Estimates, from a fitted model

For each compound: ML-estimated band gap [eV]; ML-estimated atomic volume [Å³/atom]; ML-estimated total thermal conductivity [W/(cm K)]; ML-estimated maximum zone-centre phonon frequency [meV]; ML-estimated melting point T_m [kelvin]
Cs2AgBiBr4.2I1.8 = 2.2 38 0.00300 21 808
SSi1.94Ge0.06 = 1.3 21 0.083 69 1193
MnAg2GeSe4 = 1.5 25 0.00490 35 1013
Cu3TaTe3.83Se0.17 = 1.5 26 0.0286 29 1258
In2SiSe = 1.1 28 0.0438 43 889
Tb0.8La0.2TaO4 = 4.6 12.8 0.0212 100 2152
BiS0.7ClO0.3 = 1.9 23 0.0080 59 792
RbSe6Sb = 1.6 30 0.0057 33 688
Tc0.95I0.05O2 = 0.50 11.1 0.106 95 1685
NaSi2P3 = 2.0 21 0.082 68 1273
Ag0.1Cu1.83Zn0.98Si1.03Se4 = 2.2 21 0.0144 52 1233
Mg6ScNb3O15 = 4.5 10.8 0.0327 100 2020
Cd0.99B0.01O = 2.4 13.0 0.069 41 1602
Li2BaSnO4 = 4.3 13.5 0.0286 84 1657
CaH4I2O2 = 5.0 18.0 0.0126 330 628
CsScAs0.6P1.4K2O8 = 5.7 15.1 0.0158 130 1481
Ga0.7Hg0.1Sb0.9Te0.3 = 0.63 29 0.0166 28 859
GeSe0.97S0.03 = 1.2 23 0.0164 31 860
Eu4.9La0.1Ge3O12 = 2.7 14.9 0.0313 94 1830
Dy2HfSe5 = 0.8 23 0.0114 28 1844
K3NaS3SeZr = 3.1 30 0.0094 47 1134
In1.3Ga0.7Se3 = 2.0 27 0.0107 33 1153
Ti5S8 = 0.23 17.8 0.0222 48 1670
Li6Mg3AsN3 = 2.2 12.1 0.0392 72 1341
K2Cu3I8 = 1.7 36 0.0051 22 612
Bi2Te0.51Se2.49 = 0.28 29 0.0096 20 960
Ta0.2Nb1.8O5 = 3.5 14.0 0.0208 120 1726
Se0.92Sr0.08 (P3221) = 1.8 28 0.0060 32 573
In0.1Ga0.9NO0.052 = 2.9 11.8 0.218 91 2018
SrGa2S4 (Cccm) = 4.0 24 0.0220 51 1389
Rb2Si2Hg3S8 = 2.9 26 0.0052 72 922
Sc0.2116Y0.0184In0.02Ga0.75N = 3.4 12.1 0.106 90 2060